ML-r2SCAN predicts that Ho and Ge on each other's sites in Ho2Ge2O7 (Fd-3m) (charge: 0) has a close anti-site pair energy of 4.05 eV. ML-r2SCAN with HSE06 band edges predicts that MoB/GaN(10-10) (remark: this method failed a lab check) has an n-type Schottky barrier height of 0.93 eV. ML-r2SCAN predicts that a dilute Zr solute in Al (Fm-3m) has a heat of solution with respect to the pure elemental solute of -1.31 eV. ML-r2SCAN gives MoC (P-6m2) (remark: without LO-TO splitting) a highest phonon wavenumber at q = 0 (without LO–TO splitting) of 601 cm-1. ML-r2SCAN+rVV10 predicts that Si0.5Al0.34B0.16O0.786N0.643 glass (remark: a learned potential made the glass) has an E of 153 GPa. ML-HSE06 gives Ga15Si31As34Te20 glass (remark: a learned potential made the glass) an estimated band gap excluding tail states of 1.77 eV. ML-r2SCAN+rVV10 with HSE06 band edges gives Pm-3m TmTl(100) on P-31m SrSb2O6(11-20) (remark: this method failed a lab check; 4f levels left out) an n-type Schottky barrier height of 0.32 eV. ML-HSE06+SOC gives a GaAs1−xSbx (x = 0.125)/In0.1875Ga0.8125As0.5625Sb0.4375 heterostructure, coherently strained to (001)-oriented GaAs (remark: this method failed a lab check) a barrier height for electrons going from GaAs0.875Sb0.125 to In0.1875Ga0.8125As0.5625Sb0.4375 of 0.06 eV.